compound	theory	remark	result
AlAsP (P content 81.25%)/AlP heterojunction, (110) orientation, at the in-plane lattice constant of Ge	ML-HSE06 with spin–orbit coupling	this method failed a lab check	valence band step from AlP to AlAs0.1875P0.8125 0.09 eV
In0.8125Ga0.1875As/In0.4375Al0.125Ga0.4375As0.5P0.5 on InP(110)	ML-HSE06 with spin–orbit coupling	this method failed a lab check	valence band step from In0.4375Al0.125Ga0.4375As0.5P0.5 to In0.8125Ga0.1875As 0.31 eV
InGaP (In content 75%)/In0.9375Ga0.0625As0.25P0.75 heterojunction, (001) orientation, at the in-plane lattice constant of AlSb	ML-HSE06 with spin–orbit coupling	this method failed a lab check	valence band step from In0.9375Ga0.0625As0.25P0.75 to In0.75Ga0.25P 0.01 eV
InGaP (In content 68.75%)/In0.5Ga0.5As0.875Sb0.125 heterojunction, (001) orientation, at the in-plane lattice constant of InP	ML-HSE06 with spin–orbit coupling	this method failed a lab check	valence band step from In0.5Ga0.5As0.875Sb0.125 to In0.6875Ga0.3125P -0.49 eV
In0.25Ga0.75P/In0.6875Al0.3125As on GaAs(110)	ML-HSE06 with spin–orbit coupling	this method failed a lab check	valence band step from In0.6875Al0.3125As to In0.25Ga0.75P -0.56 eV
GaPSb (Sb content 81.25%)/InGaAs (In content 43.75%) heterojunction, (001) orientation, at the in-plane lattice constant of In0.25Ga0.75As	ML-HSE06 with spin–orbit coupling	this method failed a lab check	valence band step from In0.4375Ga0.5625As to GaP0.1875Sb0.8125 0.71 eV
AlGaN (Al content 87.5%)/InAlN (In content 6.25%) heterojunction, (0001) orientation, at the in-plane lattice constant of In0.0625Ga0.9375N	ML-HSE06 with spin–orbit coupling	this method failed a lab check	valence band step from In0.0625Al0.9375N to Al0.875Ga0.125N 0.07 eV
MgSSe (Se content 43.75%)/GeSn (Sn content 12.5%) heterojunction, (001) orientation, at the in-plane lattice constant of InP	ML-HSE06 with spin–orbit coupling	this method failed a lab check	valence band step from Ge0.875Sn0.125 to MgS0.5625Se0.4375 -2.31 eV
InGaAs (In content 43.75%)/InAlP (In content 75%) heterojunction, (001) orientation, at the in-plane lattice constant of Ge	ML-HSE06 with spin–orbit coupling	this method failed a lab check	valence band step from In0.75Al0.25P to In0.4375Ga0.5625As 0.67 eV
SiGe (Ge content 18.75%)/AlGaAs (Al content 56.25%) heterojunction, (001) orientation, at the in-plane lattice constant of GaAs	ML-HSE06 with spin–orbit coupling	this method failed a lab check	valence band step from Al0.5625Ga0.4375As to Si0.8125Ge0.1875 0.32 eV
Hg0.625Zn0.375Se0.0625Te0.9375/Hg0.1875Cd0.8125Se0.25Te0.75 on CdTe(001)	ML-HSE06 with spin–orbit coupling	this method failed a lab check	valence band step from Hg0.1875Cd0.8125Se0.25Te0.75 to Hg0.625Zn0.375Se0.0625Te0.9375 0.31 eV
Zn0.4375Cd0.5625Se/GaAs0.4375Sb0.5625 on Zn0.375Cd0.625Se(001)	ML-HSE06 with spin–orbit coupling	this method failed a lab check	valence band step from GaAs0.4375Sb0.5625 to Zn0.4375Cd0.5625Se -1.28 eV